Estimated by a model fitted to DFT

Task: estimate the ML-r²SCAN+rVV10 result for Ag<sub>2</sub>ZnSiS<sub>4</sub>(010) (Pc) with a Sr<sub>3</sub>GaN<sub>3</sub>(0001) (P6<sub>3</sub>/m) overlayer.
Answer: separation work 0.93 J/m²

Q: What does ML-r²SCAN+rVV10 give for Nb<sub>5</sub>Te<sub>4</sub>(110) (I4/m) with a TiO(001) (C2/m) overlayer?
A: The separation work is 1.32 J/m².

Q: What does ML-r²SCAN+rVV10 give for Li<sub>2</sub>Te(110) (Fm-3m) with a SrCaSn(100) (Pnma) overlayer?
A: The separation work is 0.69 J/m².

Task: estimate the ML-r²SCAN+rVV10 result for Na<sub>2</sub>Se(111) (Fm-3m) with a HoTe(100) (Fm-3m) overlayer (remark: this method failed a lab check: work of separation).
Answer: separation work 0.36 J/m²

Task: estimate the ML-r²SCAN+rVV10 result for GaP(110) (F-43m) with a RbF(100) (Fm-3m) overlayer.
Answer: separation work 0.23 J/m²

Q: What does ML-r²SCAN+rVV10 give for Ti<sub>2</sub>GaN(0001) (P6<sub>3</sub>/mmc) with a CuAl<sub>2</sub>(101) (I4/mcm) overlayer?
A: The separation work is 3.9 J/m².

Q: What does ML-r²SCAN+rVV10 give for Fm-3m Rh(111) on Pm-3m CsBr(110) (remark: this method failed a lab check: work of separation)?
A: The separation work is 0.67 J/m².

Q: What does ML-r²SCAN+rVV10 give for Rh(001) on B-ended AlB2(0001) (aluminium diboride structure) (remark: this method has passed no lab check, and failed one on pairs that react)?
A: The ideal work of separation (W<sub>sep</sub>) is 4.61 J/m².

Task: estimate the ML-r²SCAN+rVV10 result for TiW(111) (Fd-3m) [bcc (111)] with an YMg(100) (Pm-3m) overlayer.
Answer: separation work 3.3 J/m²

Q: What does ML-r²SCAN+rVV10 give for the Bi(0001)/ScN(001) (rock salt structure) interface (remark: this method failed its lab check)?
A: The ideal work of separation (W<sub>sep</sub>) is 0.49 J/m².

Task: estimate the ML-r²SCAN+rVV10 result for V(110) on Al2SiO5(001) (andalusite structure) (remark: this method failed a lab check: a work of adhesion's change between two substrates).
Answer: ideal work of separation (W<sub>sep</sub>) 1.83 J/m²

Q: What does ML-r²SCAN+rVV10 give for Pt(111) (Fm-3m) with an YbHg(111) (Pm-3m) overlayer?
A: The separation work is 3.43 J/m².

Task: estimate the ML-r²SCAN+rVV10 result for GaSb(111)B (F-43m) with a ScNi<sub>2</sub>(111) (Fd-3m) overlayer (remark: this method failed a lab check: work of separation).
Answer: separation work 2.68 J/m²

Task: estimate the ML-r²SCAN+rVV10 result for PdS(001) (P4<sub>2</sub>/m) with a Ni<sub>3</sub>P(110) (I-4) overlayer (remark: this method failed a lab check: work of separation).
Answer: separation work 1.77 J/m²

Q: What does ML-r²SCAN+rVV10 give for PtP<sub>2</sub>(100) (Pa-3) with a LaCd(100) (Pm-3m) overlayer (remark: this method failed a lab check: work of separation)?
A: The separation work is 3.23 J/m².

Q: What does ML-r²SCAN+rVV10 give for BiO<sub>2</sub>(100) (C2/c) with a Ba<sub>3</sub>SiO<sub>5</sub>(110) (I4/mcm) overlayer?
A: The separation work is 1.51 J/m².